Surrogate-model predictions

Q: What does ML-r2SCAN+rVV10 give for P63/mmc Ti2AlN(0001) on P63mc AlN(10-10) (remark: this method failed a lab check: work of separation)?
A: The work of separation per unit area is 3.6 J m⁻².

Q: What does ML-r2SCAN+rVV10 give for a film of CaF2(111) on RbF(100)?
A: The work of separation per unit area is 0.3 J m⁻².

Q: What does ML-r2SCAN+rVV10 give for YTaO4(010) covered by Sb(0001) (remark: this method failed a lab check: a work of adhesion's change between two substrates)?
A: The interface separation energy is 0.3 J m⁻².

Q: What does ML-r2SCAN+rVV10 give for a film of MnPd(110) on Ba2ZrO4(001) (remark: this method failed a lab check: work of separation)?
A: The work of separation per unit area is 1 J m⁻².

Task: estimate the ML-r2SCAN+rVV10 result for a film of BaO(100) on AgI(110).
Answer: work of separation per unit area 0.5 J m⁻²

Task: estimate the ML-r2SCAN+rVV10 result for a film of Ca(110) on YPt2(100).
Answer: work of separation per unit area 2.4 J m⁻²

Q: What does ML-r2SCAN+rVV10 give for a film of MgMoN2(0001) on Na3P(10-10)?
A: The work of separation per unit area is 1.4 J m⁻².

Task: estimate the ML-r2SCAN+rVV10 result for Ti-terminated Ti3SiC2(0001) covered by La(001) (remark: this method has passed no lab check, and failed one on pairs that react).
Answer: interface separation energy 2.4 J m⁻²

Q: What does ML-r2SCAN+rVV10 give for Fm-3m Ca(111) on P4/mmm PdHg(111)?
A: The work of separation per unit area is 2.6 J m⁻².

Task: estimate the ML-r2SCAN+rVV10 result for Im-3m W(110) on P63/mmc Lu(10-10).
Answer: work of separation per unit area 3.9 J m⁻²

Q: What does ML-r2SCAN+rVV10 give for LaGaO3(120) covered by Na(110) (remark: this method failed a lab check: a work of adhesion's change between two substrates)?
A: The interface separation energy is 0.9 J m⁻².

Q: What does ML-r2SCAN+rVV10 give for Pm-3n Nb3Au(110) on Cmc21 Gd3GaO6(110) (remark: this method failed a lab check: work of separation)?
A: The work of separation per unit area is 2.8 J m⁻².